Surrogate-model predictions

4H-SiC, phosphorus–tellurium complex (P(Si)–Te(Si)) by ML-HSE06 => binding energy for P(Si)^{•} + Te(Si)^{×} + 2 e⁻ ⇌ (P(Si)-Te(Si))′ (energy released on pairing) 0.42 eV
monoclinic HfO2 in P2_1/c, no. 14, hydrogen–manganese complex (H(i)–Mn(i)) by ML-estimated HSE06 => binding energy for H(i)^{•} + Mn(i)^{•} ⇌ (H(i)-Mn(i))^{••} (energy released on pairing) 0.04 eV
2H-WSe2, beryllium–niobium complex (Be(W)–Nb(W)) by ML-estimated HSE06 => binding energy for Be(W)^{×} + Nb(W)′ ⇌ (Be(W)-Nb(W))′ (energy released on pairing) 0.29 eV
m-ZrO2, nitrogen–oxygen complex (N(O)–O(i)) by ML-estimated HSE06 => binding energy for N(O)^{•••} + O(i)^{×} ⇌ (N(O)-O(i))^{•••} (energy released on pairing) 2.82 eV
α-Al2O3, niobium–manganese complex (Nb(Al)–Mn(i)) by ML-estimated HSE06 => binding energy for Fermi energy at mid-gap (energy released on pairing) 0.37 eV
monoclinic ordered Hf0.5Zr0.5O2 in Pc, no. 7, silver–vacancy complex (Ag(Zr)–V(O)), chemically ordered alloy by ML-estimated HSE06 => binding energy for neutral defects (energy released on pairing) 6.98 eV
tungstenite (WS2) in P6_3/mmc, no. 194, tungsten–vacancy complex (W(S)–V(S)) by surrogate HSE06 => binding energy for Fermi energy at mid-gap (energy released on pairing) 0.23 eV
Si2N2O in Cmc21, F on O's site next to S on O's site by ML-estimated HSE06 => binding energy for neutral defects (energy released on pairing) 0.23 eV
cubic BAs in F-43m, N on As's site next to Na on B's site by ML-HSE06 => binding energy for neutral defects (energy released on pairing) 1.79 eV
zinc-blende GaP in F-43m, Se on P's site next to Zr on Ga's site by surrogate HSE06 => binding energy for Se(P)^{•} + Zr(Ga)^{•} ⇌ (Se(P)-Zr(Ga))^{••} (energy released on pairing) -0.34 eV
α-Ge, sulfur–lithium complex (S(Ge)–Li(i)) by estimated HSE06 => binding energy for S(Ge)^{×} + Li(i)^{•} + 2 e⁻ ⇌ (S(Ge)-Li(i))′ (energy released on pairing) 0.65 eV
Si-I, chromium–oxygen complex (Cr(i)–O(i)) by estimated HSE06 => binding energy for neutral defects (energy released on pairing) 0.55 eV
zinc-blende GaSb in F-43m, no. 216, nitrogen–vacancy complex (N(Sb)–V(Ga)) by estimated HSE06 => binding energy for N(Sb)^{×} + V(Ga)′ ⇌ (N(Sb)-V(Ga))′ (energy released on pairing) 0.36 eV
cubic Sc2O3 in Ia-3, Be on Sc's site next to Mg on Sc's site by surrogate HSE06 => binding energy for Fermi energy at the conduction band edge (energy released on pairing) -0.1 eV
β-Ga2O3 in C2/m, Si on Ga's site next to interstitial vanadium (V, which isn't a vacancy) by estimated HSE06 => binding energy for Si(Ga)^{•} + vanadium(i)^{•} ⇌ (Si(Ga)-vanadium(i))^{••} (energy released on pairing) -0.38 eV
cuprite (Cu2O), sodium–fluorine complex (Na(Cu)–F(i)) by ML-predicted HSE06 => binding energy for Na(Cu)^{×} + F(i)′ ⇌ (Na(Cu)-F(i))′ (energy released on pairing) 0.59 eV